Estimates for ideal, clean interfaces

the hexagonal V2AlC (0001)/cubic K2PtCl6 (111) interface was studied in ML-predicted r2SCAN+rVV10 (remark: this method failed a lab check: work of separation), where its work of interfacial separation equals 1.9 J m⁻².
the cubic Pd13Te3 (100)/cubic BaO (100) interface was studied in ML-predicted r2SCAN+rVV10 (remark: this method failed a lab check: work of separation), where its work of interfacial separation equals 1.1 J m⁻².
the rhombohedral RbYS2 (0001)/rhombohedral RbTbSe2 (11-20) interface was studied in ML-predicted r2SCAN+rVV10, where its work of interfacial separation equals 0.3 J m⁻².
Within ML-predicted r2SCAN+rVV10, Fm-3m SrF2(111) on Cmc21 K2S3(110) is found to have a work of interfacial separation of 0.3 J m⁻².
the cubic ZrIr3 (100)/hexagonal Nb2GaC (0001) interface was studied in ML-predicted r2SCAN+rVV10, where its work of interfacial separation equals 6.6 J m⁻².
Within ML-predicted r2SCAN+rVV10, P-3m1 Sb2Te(0001) on I4/mcm Ta2Si(112) is found to have a work of interfacial separation of 2.3 J m⁻².
Within ML-predicted r2SCAN+rVV10, the tetragonal Mo5Ge3 (110)/tetragonal V3B2 (201) interface is found to have a work of interfacial separation of 4.6 J m⁻².
the cubic TaC (100)/cubic InAs (100) interface was studied in ML-predicted r2SCAN+rVV10 (remark: this method failed a lab check: work of separation), where its work of interfacial separation equals 1.2 J m⁻².
the rhombohedral NiS (11-20)/cubic YPt3 (111) interface was studied in ML-predicted r2SCAN+rVV10, where its work of interfacial separation equals 2.1 J m⁻².
P-6m2 MoP(0001) on P-6m2 GaSe(0001) was studied in ML-predicted r2SCAN+rVV10 (remark: this method failed a lab check: work of separation), where its work of interfacial separation equals 1.6 J m⁻².
the cubic ZrMo2 (100)/tetragonal HfH2 (101) interface was studied in ML-predicted r2SCAN+rVV10, where its work of interfacial separation equals 3.1 J m⁻².
the trigonal Zr5Te6 (10-11)/tetragonal ZnSnAs2 (110) interface was studied in ML-predicted r2SCAN+rVV10 (remark: this method failed a lab check: work of separation), where its work of interfacial separation equals 0.8 J m⁻².
Within ML-predicted r2SCAN+rVV10, Pnma Ni2Ge(001) on Pnma Ca2Si(100) (remark: this method failed a lab check: work of separation) is found to have a work of interfacial separation of 2.2 J m⁻².
Within ML-predicted r2SCAN+rVV10, the hexagonal Hf (0001)/orthorhombic ScGe (001) interface is found to have a work of interfacial separation of 2.8 J m⁻².
Within ML-predicted r2SCAN+rVV10, the cubic YIr2 (111)/cubic PbF2 (111) interface (remark: this method failed a lab check: work of separation) is found to have a work of interfacial separation of 1.8 J m⁻².
Within ML-predicted r2SCAN+rVV10, the oP10-CrB4 (101)/cubic TmMg (100) interface is found to have a work of interfacial separation of 4 J m⁻².
the L12 Ni3Si (110)/hexagonal MoN (10-10) interface was studied in ML-predicted r2SCAN+rVV10, where its work of interfacial separation equals 3.7 J m⁻².
the trigonal HfTe2 (0001)/zircon-type CaCrO4 (110) interface was studied in ML-predicted r2SCAN+rVV10 (remark: this method failed a lab check: work of separation), where its work of interfacial separation equals 0.2 J m⁻².
the tetragonal Ba2Nb5O9 (001)/tetragonal PaAs2 (001) interface was studied in ML-predicted r2SCAN+rVV10, where its work of interfacial separation equals 1.5 J m⁻².
Within ML-predicted r2SCAN+rVV10, Pm-3m YbIn(111) on Fm-3m YH2(111) is found to have a work of interfacial separation of 1.5 J m⁻².
Within ML-predicted r2SCAN+rVV10, the cubic LaCd (110)/trigonal ZrS2 (0001) interface (remark: this method failed a lab check: work of separation) is found to have a work of interfacial separation of 1.7 J m⁻².
Within ML-predicted r2SCAN+rVV10, the rhombohedral Te4O9 (0001)/low-BaSi2O5 (100) interface is found to have a work of interfacial separation of 0.6 J m⁻².
Pm-3m TaIr3(111) on Fd-3m ZrMo2(111) was studied in ML-predicted r2SCAN+rVV10, where its work of interfacial separation equals 5.9 J m⁻².
Within ML-predicted r2SCAN+rVV10, the L12 Ni3Si (100)/orthorhombic PdGe (111) interface is found to have a work of interfacial separation of 3.9 J m⁻².